The following values are all machine-learning estimates of the named functional's results, rather than calculations or measurements. Some random noise has been added.

According to ML-predicted DFT-HSE06, the interstitial detachment energy (cost of moving the added interstitial far from the cluster, all species neutral) for a complex of one vacancy and three In on adjoining lattice sites in silicon (Si) with one Pd atom in an interstitial position attached equals 1.8 eV.
If you need the segregation energy (final minus initial energy as the dopant leaves the semiconductor interior for the best interface site) for an extra Sc atom between lattice sites at the junction of TaMoN (relaxed from COD 1525430) and Si (001) (remark: an idealized interface), ML-predicted DFT-r2SCAN gives -2.6 eV.
Q: What is the ML-predicted DFT-r2SCAN energy of segregation (dopant at the optimal interface site minus dopant in the semiconductor) for Zn substituting for Si at the interface between Fe$_{3}$Si and Si (111) (remark: an idealized interface)? A: about -1.5 eV.
The predicted impurity-modified work of separation for Co (0001) on Ta$_{2}$O$_{5}$ (100) with Cl at an areal density of 6.2 nm^-2 where the two meet (remark: not checked against measurements), using ML-predicted DFT-r2SCAN, is 0.2 J m⁻².
ML-predicted DFT-r2SCAN puts the work of separation for Mo (110) bonded to LaScO$_{3}$ (001) with 1.1e15 atoms/cm² of H in between (remark: not checked against measurements) at 1.0 J m⁻².
For the oxygen-manganese pair (Oᵢ–Mnᵢ) in zinc-blende GaSb, the complex binding energy (neutral defects, positive = bound) at the ML-predicted DFT-HSE06 level of theory is about 1.42 eV.
The ML-predicted DFT-HSE06 data give the binding energy of the complex (positive means attraction) for neutral defects for the Br–B complex (Br_O–B_i) in beta-gallium(III) oxide as about -2.0 eV.
Estimated pair binding energy for a complex of Pd substituting for Mo and one Ta atom adsorbed on the sheet at nearest-neighbour separation in MoSe$_{2}$ monolayer (remark: all defects neutral) (ML-predicted DFT-HSE06): 4.23 eV.
In the case of a vacancy of N next to Ag on B's site in BN (F-43m), the E_bind for neutral pair from neutral constituents (energy released on pairing) from ML-predicted DFT-HSE06 is about 8.4 eV.
In this work, the work of separation for Mo-terminated SrMoO$_{3}$ (001) covered first with 4.8 C atoms per square nanometre and then with Mo (110) (remark: not checked against measurements) at the ML-predicted DFT-r2SCAN level is 1.9 J m⁻².
As for substitutional Sb on the Si site sitting between the ScGe film and the Si (110) surface (remark: an idealized interface), the segregation energy (negative when the best interface site is more stable than a site inside the semiconductor) with ML-predicted DFT-r2SCAN comes out at -1.33 eV.
Note on the Hf<sub>i</sub>–N<sub>i</sub> pair in zinc-blende Si<sub>0.5</sub>Ge<sub>0.5</sub> (long-range-ordered alloy): E<sub>bind</sub> (neutral pair from neutral constituents, isolated defects minus complex) with ML-predicted DFT-HSE06 is about 2.5 eV.
ML-predicted DFT-HSE06 predicts the binding energy (positive if they attract) (between neutral defects) for a defect pair of an Ag interstitial defect and B substituting for Ge in zinc-blende Si₀.₅Ge₀.₅ (F-43m, ordered alloy) to be 1.0 eV.
The predicted attachment energy (one extra neutral interstitial joining a neutral cluster, positive if bound) for Hf at an interstitial site bound to a single BV defect in α-Ge, using ML-predicted DFT-HSE06, is 4.5 eV.
For the In (101)-on-Hf-terminated HfB$_{2}$ (0001) interface carrying a sheet density of 9.2e14 N atoms per cm² (remark: not checked against measurements), the ML-predicted DFT-r2SCAN relaxed work of separation (cost per unit area of detaching the film, with the impurity on the more favourable face) is 0.9 J m⁻².
The binding energy Eb (positive = bound) for neutral pair from neutral constituents obtained with ML-predicted DFT-HSE06 for the Au_i-Fe_Si complex in zinc-blende Si0.5Ge0.5 (F-43m, No. 216, chemically ordered alloy) is 2.3 eV.
Modelling an interface holding F at 1/2 monolayer coverage between Cd (0001) and Mo-terminated SrMoO$_{3}$ (001) (remark: not checked against measurements) with ML-predicted DFT-r2SCAN, one finds that the relaxed separation work is about 0.2 J m⁻².
